{"formula": "Ni3B on GaN(000-1)", "xc": "ML-r2SCAN with HSE06 band edges", "remark": "this method failed a lab check", "n-SBH [eV]": 0.70}
{"formula": "Ni3Sn4 on an AlN(0001) substrate", "xc": "ML-r2SCAN with HSE06 band edges", "remark": "this method failed a lab check", "n-SBH [eV]": 2.47}
{"formula": "WB2 on a β-Ga2O3(100) substrate", "xc": "ML-r2SCAN with HSE06 band edges", "remark": "this method failed a lab check", "n-SBH [eV]": 0.27}
{"formula": "GdSi2 on an O-terminated diamond(100) substrate", "xc": "ML-r2SCAN with HSE06 band edges", "remark": "this method failed a lab check; 4f levels left out", "n-SBH [eV]": 3.08}
{"formula": "PtTe on c-BN(001)", "xc": "ML-r2SCAN with HSE06 band edges", "remark": "this method failed a lab check", "n-SBH [eV]": 3.42}
{"formula": "Pd3P on 6H-SiC(0001)", "xc": "ML-r2SCAN with HSE06 band edges", "remark": "this method failed a lab check", "n-SBH [eV]": 1.25}
{"formula": "TiS on ZnO(000-1)", "xc": "ML-r2SCAN with HSE06 band edges", "remark": "this method failed a lab check", "n-SBH [eV]": 0.06}
{"formula": "CoPt on a Si(111) substrate", "xc": "ML-r2SCAN with HSE06 band edges", "remark": "this method failed a lab check", "n-SBH [eV]": 0.65}
{"formula": "Ru2B3 on a 4H-SiC(0001) substrate", "xc": "ML-r2SCAN with HSE06 band edges", "remark": "this method failed a lab check", "n-SBH [eV]": 1.36}
{"formula": "WRh3 on a CdTe(110) substrate", "xc": "ML-r2SCAN with HSE06 band edges", "remark": "this method failed a lab check", "n-SBH [eV]": 0.10}
{"formula": "HfSi2 on a β-Ga2O3(-201) substrate", "xc": "ML-r2SCAN with HSE06 band edges", "remark": "this method failed a lab check", "n-SBH [eV]": -0.23}
{"formula": "Sc3Si5 on AlN(000-1)", "xc": "ML-r2SCAN with HSE06 band edges", "remark": "this method failed a lab check", "n-SBH [eV]": 1.77}